Estimates for ideal, clean interfaces

Pmmn Cu3Sn(100)/P6_3/mmc WSe2(0001) interface / ML-predicted r2SCAN+rVV10 (remark: this method failed a lab check: work of separation) / ideal work of separation: 0.55 J/m²
Ca(111)/VN(110) / ML-predicted r2SCAN+rVV10 (remark: this method has passed no lab check, and failed one on pairs that react) / ideal work of separation: 2.64 J/m²
Cmcm MgTi2O5(110)/I4/mmm Ca4As2O(001) interface / ML-predicted r2SCAN+rVV10 / ideal work of separation: 0.93 J/m²
I-42d ZnSnP2(110) on Fm-3m CaSe(100) / ML-predicted r2SCAN+rVV10 / ideal work of separation: 0.41 J/m²
I4/mmm In(110) on Cmcm Fe3Al2Si4(001) / ML-predicted r2SCAN+rVV10 / ideal work of separation: 2.34 J/m²
P213 PtAl(111) on I4/mmm WSi2(110) / ML-predicted r2SCAN+rVV10 / ideal work of separation: 3.44 J/m²
P3_121 IrGe4(10-11)/P6_3/mmc Sm(0001) interface / ML-predicted r2SCAN+rVV10 / ideal work of separation: 2.97 J/m²
Fm-3m PaAs(100)/Fm-3m Pt(110) interface / ML-predicted r2SCAN+rVV10 / ideal work of separation: 4.63 J/m²